Machine-learning estimates, not calculations

ML-DFT-HSE06 gives the Se(O)–Y(Hf) center in ferroelectric orthorhombic HfO₂ a binding energy (> 0 is attractive) for (Se(O)–Y(Hf))⁻³ formed from Se(O)⁻² + Y(Hf)⁻¹ of 0.09 eV.
ML-estimated DFT-HSE06 predicts that Sb on C's site next to a vacancy of C in 4H-SiC [P63mc] has a binding energy (> 0 is attractive) for (Sb(C)–V(C))⁺¹ formed from Sb(C)⁺¹ + V(C)⁰ of 1.88 eV.